Neural-network predictions for possibly hypothetical materials.

AlGa2Te3 [C2/m]
functional: ML-r2SCAN+rVV10 and r2SCAN
electron polaron stabilization energy: 7 meV